Estimates from a network trained on simulations for materials that may not exist (not first-principles results).

ScNi$_2$/diamond(001) contact by ML-r2SCAN meta-GGA -> interface energy 3.3 J/m^2
YRh$_5$/Si(001) contact, with segregated S by ML-r2SCAN meta-GGA -> interface energy -2.8 J/m^2